# Predictions of a model fitted to DFT for materials that may not exist

Crystal & Space group & System & Theory & Remark & Result \\
\hline
Ba$_{13}$Sr$_2$Lu$_4$Se$_9$S$_{11}$ & P4mm, no. 99 & - & ML-G0W0 with spin-orbit coupling & - & estimated bandgap energy 1.29 eV \\
glassy Si-C (37 at.% C, balance Si, ρ = 2.454 g/cm³) & - & - & ML-r2SCAN+rVV10 & a learned potential made the glass & formation energy 0.28 eV per atom \\
MgYHfN$_3$ & C2/m, no. 12 & - & ML-r²SCAN & - & rigidity modulus 139 GPa \\
Sr2LaNbO6 & P21/c & - & ML-HSE06 & - & estimated bandgap energy 4.80 eV \\
ZrGe$_2$ & P6$_2$22, no. 180 & vacancy-mediated germanium self-diffusion, path: the easiest & ML-r2SCAN on a learned potential's paths & - & migration barrier E$_m$ 0.27 eV \\
K6Hf6Al5BO24 & Cc & - & ML-DD-r2SCANH with spin-orbit coupling & - & estimated bandgap energy 7.48 eV \\
amorphous Hf43Y30Zr27 oxide & - & - & ML-r2SCAN+rVV10 & a learned potential made the glass & gravimetric density 7.16 g/cm³ \\
PbS(110) with a La$_2$Zr$_2$O$_7$(110) overlayer, fit 2 & - & - & ML-r2SCAN+rVV10 with HSE06 band edges & - & VBM of La$_2$Zr$_2$O$_7$ relative to PbS -2.56 eV \\
glassy Si$_{0.53}$Al$_{0.43}$Ti$_{0.04}$O$_{1.78}$ & - & - & ML-HSE06 & a learned potential made the glass & estimated bandgap with tail states 4.76 eV \\
Ru & Fd$\bar{3}$m, no. 227 & dilute limit of P doping & ML-r²SCAN & - & enthalpy of solution from the pure element 0.02 eV \\
Sr$_2$SiO$_4$ & Pnma, no. 62 & - & ML-HSE06, on the structure from r2SCAN+U & - & electronic contribution to the relative permittivity at the HSE06 level 2.77 \\
HoU$_3$CoB$_5$O$_{16}$ & P$\bar{1}$, no. 2 & - & ML-r2SCAN+U and HSE06 & - & low-frequency dielectric constant 13.6 \\
Ca5Ge4 & C2/m & Ca and Ge on each other's sites, charge: 0 & ML-r²SCAN & - & total energy change on exchanging the positions of two nearby atoms 3.21 eV \\
FeBe$_4$Si(210) surface & F$\bar{4}$3m, no. 216 & - & ML-r²SCAN & - & ionization energy 4.43 eV \\
HgCd$_{24}$Sr$_7$S$_{32}$ & Cm, no. 8 & - & ML-HSE06 & - & estimated bandgap energy 2.30 eV \\
L21 GdPd$_2$In & - & - & ML-r²SCAN & - & formation energy from the elements -0.83 eV per atom \\